{"formula": "Ba14Al3Cu8Ni14", "sg": "P31m", "xc": "ML-r2SCAN", "reflectance (650 nm) [%]": 50.6}
{"formula": "Ag2AlSe4", "sg": "I-42m", "xc": "ML-r2SCAN", "reflectance (650 nm) [%]": 17.3}
{"formula": "Bi1 In1 Mg1", "sg": "Pnma, #62", "xc": "ML-r2SCAN+rVV10", "reflectance (650 nm) [%]": 66.2}
{"formula": "Cu4 Ni4 Se3", "sg": "R3m, #160", "xc": "ML-r2SCAN", "reflectance (650 nm) [%]": 50.6}
{"formula": "Au4 Ga3 Zn2", "sg": "C2/m, #12", "xc": "ML-r2SCAN", "reflectance (650 nm) [%]": 74.0}
{"formula": "Ga3 Ir1 Ni2 Sc3", "sg": "P-62m, #189", "xc": "ML-r2SCAN", "reflectance (650 nm) [%]": 46.0}
{"formula": "Ca6Mn6Ag5Ge2As", "sg": "C2/c", "xc": "ML-r2SCAN", "reflectance (650 nm) [%]": 51.3}
{"formula": "TaMoPt", "sg": "Pm-3m", "xc": "ML-r2SCAN", "reflectance (650 nm) [%]": 57.7}
{"formula": "Ge2 Ir1", "sg": "P2/c, #13", "xc": "ML-r2SCAN", "reflectance (650 nm) [%]": 46.0}
{"formula": "Ba1 Cu3 Pt17 Si5", "sg": "Imm2, #44", "xc": "ML-r2SCAN", "reflectance (650 nm) [%]": 60.2}
{"formula": "Nb2 Ni9 Sn1", "sg": "P4/mmm, #123", "xc": "ML-r2SCAN", "reflectance (650 nm) [%]": 63.8}
{"formula": "In1 Ni2 Sn1", "sg": "Amm2, #38", "xc": "ML-r2SCAN", "reflectance (650 nm) [%]": 57.3}
{"formula": "Po1 Sn1 U1", "sg": "P4/nmm, #129", "xc": "ML-r2SCAN+rVV10", "reflectance (650 nm) [%]": 42.4}
{"formula": "Ca2RhCu", "sg": "R3m", "xc": "ML-r2SCAN+rVV10", "reflectance (650 nm) [%]": 48.2}
{"formula": "Al1 Ge5 Y2", "sg": "Amm2, #38", "xc": "ML-r2SCAN", "reflectance (650 nm) [%]": 64.3}
{"formula": "Sr3As3Ge2", "sg": "Cmcm", "xc": "ML-r2SCAN", "reflectance (650 nm) [%]": 35.9}
{"formula": "Cu1 P2 Pd7", "sg": "I4/mmm, #139", "xc": "ML-r2SCAN", "reflectance (650 nm) [%]": 56.3}
{"formula": "Ag3 La2 Mg18 Sc4 Zn2", "sg": "Pm, #6", "xc": "ML-r2SCAN", "reflectance (650 nm) [%]": 67.5}
{"formula": "Ga1 La6 Mg5", "sg": "Cmmm, #65", "xc": "ML-r2SCAN", "reflectance (650 nm) [%]": 60.7}
{"formula": "Ca1 Pd3 Sb2", "sg": "Cmmm, #65", "xc": "ML-r2SCAN", "reflectance (650 nm) [%]": 50.8}
{"formula": "Zr8Al4C7S5", "sg": "P3m1", "xc": "ML-r2SCAN", "reflectance (650 nm) [%]": 32.0}
{"formula": "Ni1 Os1", "sg": "Pmma, #51", "xc": "ML-r2SCAN", "reflectance (650 nm) [%]": 66.8}
{"formula": "Si3 Ti1", "sg": "Pm-3m, #221", "xc": "ML-r2SCAN", "reflectance (650 nm) [%]": 59.5}
{"formula": "V5Co3", "sg": "Cmmm", "xc": "ML-r2SCAN", "reflectance (650 nm) [%]": 57.8}